# Values estimated by a neural network

Q: What does ML-r2SCAN give for Pt in Au at 450 K?
A: The free energy of solute segregation to grain boundaries is -0.06 eV.

Task: estimate the ML-r2SCAN result for strontium in copper at 450 K.
Answer: free energy of solute segregation to grain boundaries -1.99 eV

Task: estimate the ML-r2SCAN result for fluorine in copper at 700 K.
Answer: free energy of solute segregation to grain boundaries -0.92 eV

Q: What does ML-r2SCAN give for zinc in tungsten at 650 K?
A: The free energy of solute segregation to grain boundaries is -0.91 eV.

Q: What does ML-r2SCAN give for sulfur in palladium at 450 K?
A: The free energy of solute segregation to grain boundaries is -1.14 eV.

Task: estimate the ML-r2SCAN result for Mn in Ag at 550 K.
Answer: free energy of solute segregation to grain boundaries -0.01 eV

Q: What does ML-r2SCAN give for H in Cu at 700 K?
A: The free energy of solute segregation to grain boundaries is -0.20 eV.

Task: estimate the ML-r2SCAN result for manganese in aluminum at 550 K.
Answer: free energy of solute segregation to grain boundaries -0.10 eV

Q: What does ML-r2SCAN give for zirconium in tantalum at 450 K?
A: The free energy of solute segregation to grain boundaries is -0.55 eV.

Q: What does ML-r2SCAN give for Sc solute in hcp Co at 750 K?
A: The free energy of solute segregation to grain boundaries is -0.68 eV.

Task: estimate the ML-r2SCAN result for lithium in tantalum at 700 K.
Answer: free energy of solute segregation to grain boundaries -0.89 eV

Task: estimate the ML-r2SCAN result for niobium in molybdenum at 550 K.
Answer: free energy of solute segregation to grain boundaries -0.14 eV

Task: estimate the ML-r2SCAN result for potassium in tungsten at 800 K.
Answer: free energy of solute segregation to grain boundaries -2.69 eV

Q: What does ML-r2SCAN give for thallium in molybdenum at 650 K?
A: The free energy of solute segregation to grain boundaries is -1.35 eV.

Q: What does ML-r2SCAN give for osmium in palladium at 800 K?
A: The free energy of solute segregation to grain boundaries is -0.18 eV.

Task: estimate the ML-r2SCAN result for indium in titanium at 500 K.
Answer: free energy of solute segregation to grain boundaries -0.24 eV

Task: estimate the ML-r2SCAN result for N in Pd at 700 K.
Answer: free energy of solute segregation to grain boundaries -0.34 eV

Task: estimate the ML-r2SCAN result for K in Mo at 650 K.
Answer: free energy of solute segregation to grain boundaries -2.27 eV

Q: What does ML-r2SCAN give for tantalum in gold at 400 K?
A: The free energy of solute segregation to grain boundaries is -0.19 eV.

Q: What does ML-r2SCAN give for magnesium in nickel at 500 K?
A: The free energy of solute segregation to grain boundaries is -0.58 eV.

Q: What does ML-r2SCAN give for chromium in silver at 800 K?
A: The free energy of solute segregation to grain boundaries is -0.03 eV.

Task: estimate the ML-r2SCAN result for hydrogen in cobalt at 600 K.
Answer: free energy of solute segregation to grain boundaries -0.22 eV

Q: What does ML-r2SCAN give for potassium in cobalt at 550 K?
A: The free energy of solute segregation to grain boundaries is -1.88 eV.

Q: What does ML-r2SCAN give for potassium in palladium at 750 K?
A: The free energy of solute segregation to grain boundaries is -0.93 eV.

Task: estimate the ML-r2SCAN result for zirconium in gold at 750 K.
Answer: free energy of solute segregation to grain boundaries -0.18 eV

Task: estimate the ML-r2SCAN result for Sn in W at 650 K.
Answer: free energy of solute segregation to grain boundaries -1.54 eV

Q: What does ML-r2SCAN give for tellurium in titanium at 850 K?
A: The free energy of solute segregation to grain boundaries is -0.44 eV.

Q: What does ML-r2SCAN give for manganese in palladium at 700 K?
A: The free energy of solute segregation to grain boundaries is -0.01 eV.

Q: What does ML-r2SCAN give for Cd in Ti at 550 K?
A: The free energy of solute segregation to grain boundaries is -0.26 eV.

Task: estimate the ML-r2SCAN result for niobium in iridium at 500 K.
Answer: free energy of solute segregation to grain boundaries -0.35 eV

Q: What does ML-r2SCAN give for In in Ru at 700 K?
A: The free energy of solute segregation to grain boundaries is -0.73 eV.

Q: What does ML-r2SCAN give for V in Ni at 650 K?
A: The free energy of solute segregation to grain boundaries is -0.19 eV.